Please note that all values here are machine-learned estimates of the indicated method's results, not actual calculations or measurements. Some random noise has been added.

Note on the W(110)/N-ended ε-TaN-type TaN(11-21) interface with Cr impurities at 9.3e14 cm⁻² (remark: this method has passed no lab check, and failed one on pairs that react): relaxed film-substrate work of separation with ML-predicted r2SCAN+rVV10 is 4.8 J/m².
The ML-predicted HSE06 value of the binding energy (separated minus paired, all defects neutral) for the Na_i defect as a nearest neighbour of a single S interstitial in fluorite CaF2 is about 5.1 eV.
Next is a film of Rh(111) on Sr-ended SrHfO3(101) (orthorhombic perovskite structure) with 12.8 B atoms per square nanometre at the interface (remark: this method failed a lab check: a work of adhesion's change between two substrates), where ML-predicted r2SCAN+rVV10 puts the work of adhesion (energy per area to part the interface into relaxed surfaces, leaving the impurity where the energy is lower) at 2.3 J/m2.
In the ML-predicted r2SCAN+rVV10 description of a film of Ag(111) on Ti2N(101) (anti-rutile structure) with 9.7 atoms of Cl per square nanometre at the interface (remark: this method has passed no lab check, and failed one on pairs that react), the relaxed work of separation (impurity left on the energetically preferred surface) is about 0.73 J/m².
[ML-predicted r2SCAN+rVV10] The relaxed work of adhesion for a layer of In(101) on a substrate of rock salt-type LiF(110) with 4.5e14 Mg atoms per square centimetre sandwiched between them (remark: this method failed a lab check: a work of adhesion's change between two substrates) is 1.0 J/m².
Note on a complex of substitutional Se on the Ge site and La substituting for Si at nearest-neighbour separation in SiGe (F-43m): binding energy (cost of moving the two defects far apart, all species neutral) with ML-predicted HSE06 is 3.0 eV.
For the dopant segregation energy (positive if the dopant prefers the semiconductor interior to every interface site) for interstitial Li placed at the Pt2Sn3-on-Si(110) interface (remark: an idealized interface), the ML-predicted r2SCAN value is -0.99 eV.
Checked the ML-predicted r2SCAN+rVV10 relaxed separation work (lower of the values for leaving the impurity on the film or on the substrate) for the Pt(111)/β-YF3-type YF3(010) junction incorporating Ti impurities at 9.9e14 cm⁻² (remark: this method failed a lab check: a work of adhesion's change between two substrates) and got 1.1 J/m².
When the Cr adatom directly beside Se substituting for S in monolayer MoS2 is treated with ML-predicted HSE06, the pair binding strength (energy by which the neutral pair lies below its separate neutral constituents) is about 0.3 eV.
If you need the neutral-state binding energy for substitutional Zr on the Si site as a nearest neighbour of the Ge-on-Si substitution in silicon, ML-predicted HSE06 gives 0.2 eV.
Note on Pt(111) on Ga2O3(100) (β-gallia structure) with 9.5 atoms of Cl per square nanometre between them (remark: this method failed a lab check: a work of adhesion's change between two substrates): relaxed work of adhesion with ML-predicted r2SCAN+rVV10 is 0.40 J/m².
